Machine-learning estimates, not calculations

* sapphire (Al2O3), nearest-neighbour configuration of the Li_i defect and C occupying one O site: ML-predicted HSE06 complex binding energy, C_O(-1) + Li_i(+1) → C_O–Li_i(0) 1.06 eV
* ferroelectric orthorhombic HfO2, pair made of vanadium at an interstitial site and Li at an interstitial site: ML-predicted HSE06 (remark: shallow levels aren't counted) transition level ε(-1/-2) measured from the VBM 5.54 eV
* beta-Ga2O3 in C2/m, Si on Ga's site next to Te on O's site: ML-estimated HSE06 (remark: shallow levels aren't counted) energy of the +7/+5 transition above the valence band top 0.26 eV
* hexagonal BN, C replacing a N atom next to Mg replacing a B atom: surrogate HSE06 stabilization energy of the pair in C_N(+1) + Mg_B(+1) → C_N–Mg_B(+2) 1.68 eV
* β-Si3N4, complex of B in place of one Si atom and an extra, interstitial Cr atom: surrogate HSE06 (remark: shallow levels aren't counted) +1/0 level, VBM-referenced 2.41 eV
* zinc-blende AlAs in F-43m, 1NN complex of Lu occupying one Al site with a single F atom replacing As: ML-HSE06 neutral-state association energy 1.12 eV
* zinc-blende GaAs, Te-on-As substitution with Sc at a site normally held by Ga as its nearest neighbour: surrogate HSE06 binding energy of the pair in charge state +1 0.09 eV
* wurtzite GaN in P63mc, one Mn atom in an interstitial position immediately neighbouring Cl occupying one N site: ML-HSE06 (remark: shallow levels aren't counted) +1/0 level relative to the VBM 2.87 eV
* silicon, interstitial Co atom [-1]: surrogate r2SCAN energy barrier for diffusion (excluding formation) 0.32 eV
* monoclinic ZrO2 in P21/c, substitutional S on the O site and one Fe atom in an interstitial position side by side: ML-estimated HSE06 (remark: shallow levels aren't counted) energy of the +5/+4 transition below the conduction band bottom 4.03 eV
* CdTe in F-43m, interstitial Mo diffusion, zinc-blende, charge +1: surrogate r2SCAN rate-limiting migration barrier 0.7 eV
* rutile GeO2, vacancy of Ge next to interstitial Fe: ML-predicted HSE06 (remark: shallow levels aren't counted) ε(-1/-2) measured down from the conduction band edge 1.19 eV
* zinc-blende InP, one Sb atom in place of a host In atom and Se on the P sublattice on neighbouring sites: estimated HSE06 association energy for Sb_In(+1) + Se_P(+1) + 2 e⁻ → Sb_In–Se_P(0) 0.03 eV
* alpha-quartz SiO2, vacancy of O next to interstitial Na: ML-estimated HSE06 (remark: shallow levels aren't counted) (+3/+1) level measured from the valence band maximum 1.65 eV
* 3C-SiC, Se_C substitution paired with an extra, interstitial K atom: surrogate HSE06 (remark: shallow levels aren't counted) ε(+3/+1) − E_V 1.97 eV
* bixbyite In2O3 in Ia-3, Ga_O-Na_i complex: ML-HSE06 (remark: shallow levels aren't counted) transition level above valence band (+5/+4) 0.7 eV
* YOF, +5 state of interstitial Ta, rhombohedral: ML-r2SCAN migration barrier 2.41 eV
* 2H-MoS2 in P63/mmc, Ni_i interstitial beside a C_S substitution: ML-estimated HSE06 neutral binding energy 1.43 eV
* HfZrO4 in Pc, nearest-neighbor pair of a La_Hf substitution and a Ca_Hf substitution, an ordered alloy: ML-predicted HSE06 neutral binding energy 0.62 eV
* rhombohedral perovskite LaAlO3, C on O's site next to interstitial Al: surrogate HSE06 (remark: shallow levels aren't counted) +7/+5 level, VBM-referenced 1.78 eV
* Si2N2O in Cmc21, vacant Si site next to a Cr atom at an interstitial site: ML-estimated HSE06 (remark: shallow levels aren't counted) CBM-referenced depth of ε(-1/-2) 3.3 eV
* ZnO, interstitial Fe atoms, q = +2, wurtzite: ML-estimated HSE06 migration barrier 0.89 eV
* bixbyite Y2O3, complex of a chlorine atom occupying an oxygen site and a zinc atom occupying an yttrium site: ML-predicted HSE06 binding energy associated with Cl_O(+1) + Zn_Y(0) → Cl_O–Zn_Y(+1) 1.4 eV
* InGaZnO4 in P2/m, F_i interstitial beside substitutional Sb on the In sublattice, an ordered alloy: ML-estimated HSE06 E_B (neutral) 2.8 eV